Machine-learning estimates, not calculations

P4/nmm ZrS(001) on I41/amd Mg2NF(001) by ML-predicted r2SCAN+rVV10 (remark: this method failed a lab check: work of separation) → W_sep 0.65 J/m2
cubic FeNi₃(100)/monoclinic arsenic telluride (201) stack by ML-predicted r2SCAN+rVV10 (remark: this method failed a lab check: work of separation) → W_sep 2.55 J/m2
hexagonal cobalt(101̄1)/orthorhombic BaPd(010) stack by ML-predicted r2SCAN+rVV10 → W_sep 1.78 J/m2
tetragonal HgCdTe₂(100) [zincblende (110)]/cubic ScAuSn(110) stack by ML-predicted r2SCAN+rVV10 → W_sep 1.66 J/m2